Predictions of a model fitted to DFT (not first-principles results)

ordered Zn0.75Hg0.25CuO2 in C2/c, No. 15 by ML-r²SCAN -> electronic contribution to the dielectric constant 6.33
C13H18BF4NO2 in P21, No. 4 by ML-r²SCAN -> electronic contribution to the dielectric constant from r2SCAN 2.42
BaNiP2PbO8 in R-3m by ML-HSE06 -> electronic contribution to the dielectric constant 3.38
Tl2Ag2SnTe4 in Fmm2, No. 42 by ML-r²SCAN -> electronic contribution to the dielectric constant from r2SCAN 13.3
Na2O2 in P-6, No. 174 by ML-r²SCAN -> electronic contribution to the dielectric constant 2.44
ordered K0.875Rb0.125TiNO in R-3, No. 148 by ML-HSE06 -> electronic contribution to the dielectric constant 4.60
C8H10Cd2N4O10S in P-1, No. 2 by ML-r²SCAN -> electronic contribution to the dielectric constant 2.75
BiMgAlO4 in P4/nnc, No. 126 by ML-HSE06, on the structure from r2SCAN -> HSE06 electronic dielectric constant 4.24
BaCa2BeCd2S6 in P1, No. 1 by ML-r²SCAN -> electronic contribution to the dielectric constant from r2SCAN 5.10
ScInS3 in C2/m by ML-r2SCAN and r2SCAN+rVV10 -> electronic contribution to the dielectric constant 6.80
ordered CdIn0.5Al0.5SbTe in C2, No. 5 by ML-r²SCAN -> electronic contribution to the dielectric constant from r2SCAN 9.9
GdAl2Sb3 in Cc, No. 9 by ML-r2SCAN and r2SCAN+rVV10 -> electronic contribution to the dielectric constant 13.6
ordered W0.25Mo0.75Se2 in P-6m2, No. 187 by ML-r²SCAN -> electronic contribution to the dielectric constant 12.6
Na2HfTe5S in P63/m, No. 176 by ML-r2SCAN and r2SCAN+rVV10 -> electronic contribution to the dielectric constant 12.2
NaTl2AgI4 in P2/m, No. 10 by ML-HSE06 -> electronic contribution to the dielectric constant 5.07
KNaMn3Te2S2 in Ibam by ML-HSE06 -> electronic contribution to the dielectric constant 5.10
Sr2Zr6Se11N2 in Cm, No. 8 by ML-r2SCANh -> electronic contribution to the dielectric constant 7.56
GdDyO3 in Cm, No. 8 by ML-HSE06 -> electronic contribution to the dielectric constant 3.72
Cu2GaBSe2S2 in P1, No. 1 by ML-HSE06 -> electronic contribution to the dielectric constant 7.20
YMg2In3S8 in R-3m by ML-r2SCAN and HSE06 -> electronic contribution to the dielectric constant 5.43
KNaCaTaAs3 in Pnma, No. 62 by ML-r2SCANh -> electronic contribution to the dielectric constant 6.89
GeSb4Se8 in F-43m, No. 216 by ML-HSE06 -> electronic contribution to the dielectric constant 11.5
CaGaTe(BTe3) in Ccc2, No. 37 by ML-HSE06 -> electronic contribution to the dielectric constant 7.74
N2PoSe2 in C2/m, No. 12 by ML-HSE06 -> electronic contribution to the dielectric constant 8.7
Bi2SnF8 in C2/m by ML-r2SCAN and HSE06 -> electronic contribution to the dielectric constant 3.28
Ho3Zr10AlO26 in P2/m, No. 10 by ML-r2SCAN and HSE06 -> electronic contribution to the dielectric constant 4.19
K2HgCl2F2 in Pbam, No. 55 by ML-r²SCAN -> electronic contribution to the dielectric constant 2.69
Ac2Ge2Sb2S9O3 in R3, No. 146 by ML-HSE06 -> electronic contribution to the dielectric constant 5.03
Ta2O5(CO2) in P21/c by ML-HSE06 -> electronic contribution to the dielectric constant 3.93
BiPO4 in P2/c by ML-r2SCANh -> electronic contribution to the dielectric constant 3.90
La6Zr3UC6S12O18 in P1, No. 1 by ML-HSE06 -> electronic contribution to the dielectric constant 4.32
FeAl31O48 in R3 by ML-r²SCAN -> electronic contribution to the dielectric constant 3.28